Estimated by a model fitted to DFT

A pair made of substitutional arsenic on the carbon site and a cobalt interstitial in zinc-blende silicon carbide was studied in ML-estimated hybrid DFT (HSE06), where its E_b for E_F at the VBM (positive = bound) equals -1.02 eV. Within ML-predicted hybrid DFT (HSE06), a pair made of substitutional beryllium on the hafnium site and substitutional nitrogen on the oxygen site in baddeleyite-type hafnium oxide is found to have an E_b for (Be_Hf-N_O)′′′ from Be_Hf′′ + N_O′ (positive = bound) of -0.58 eV. Within estimated hybrid DFT (HSE06), a pair made of a substitutional oxygen atom and a lithium interstitial in diamond (carbon) is found to have an E_b for (O_C-Liᵢ)• from O_C× + Liᵢ• (positive = bound) of 2.09 eV. Within estimated hybrid DFT (HSE06), a pair made of substitutional sulfur on the oxygen site and a native oxygen interstitial in beta-gallium oxide is found to have an E_b for (S_O-Oᵢ)•••• from S_O•••• + Oᵢ× (positive = bound) of 2.26 eV. Within ML-estimated hybrid DFT (HSE06), Ga on P's site next to Mo on In's site in zinc-blende InP in F-43m is found to have an E_b for (Ga_P-Mo_In)••• from Ga_P• + Mo_In•• (positive = bound) of 0.8 eV. A pair made of substitutional potassium on the gallium site and substitutional zinc on the gallium site in wurtzite gallium nitride was studied in estimated hybrid DFT (HSE06), where its E_b for (K_Ga-Zn_Ga)′′′ from K_Ga′′ + Zn_Ga′ (positive = bound) equals -0.8 eV. Br on O's site next to Si on O's site in α-quartz GeO2 in P3121 was studied in ML-predicted hybrid DFT (HSE06), where its E_b for (Br_O-Si_O)••••• from Br_O• + Si_O•••• (positive = bound) equals -1.1 eV. Interstitial F next to interstitial Mn in 2H-MoS2 in P63/mmc was studied in ML-estimated hybrid DFT (HSE06), where its E_b for (Fᵢ-Mnᵢ)• from Fᵢ′ + Mnᵢ•• (positive = bound) equals 0.91 eV.